ErAu2 on ZnO(10-10) was studied in ML-r²SCAN with HSE06 band edges (remark: this method failed a lab check; 4f levels left out), where its E$_{c}$ − E$_{F}$ at the interface equals -0.4 eV.
Within ML-r²SCAN with HSE06 band edges, the TiPt$_{8}$/Si(001) metal-semiconductor junction, with segregated Sb (remark: this method failed a lab check) is found to have an E$_{c}$ − E$_{F}$ at the interface of 0.5 eV.